Estimated by a model fitted to DFT

According to ML-HSE, Re on Hf's site next to Zr on Hf's site in monoclinic HfO2 (P21/c) has a pairing energy (positive if bound) for n-type limit, EF = Ec of -0.1 eV.
According to ML-estimated HSE, Te on O's site next to interstitial Cu in wurtzite ZnO (P63mc) has a pairing energy (positive if bound) for EF = Ev + Eg/2 of 0.33 eV.
According to surrogate HSE, the W–B complex (W_In–B_In) in cubic indium monophosphide (F4̄3m, cubic) has a pairing energy (positive if bound) for (B_In-W_In)⁺³ from B_In⁰ + W_In⁺³ of 0.04 eV.
According to ML-estimated HSE, the F–Mg complex (Fᵢ–Mg_C) in 4H-carborundum has a pairing energy (positive if bound) for (Mg_C-Fᵢ)⁻¹ from Mg_C⁰ + Fᵢ⁻¹ of 1.7 eV.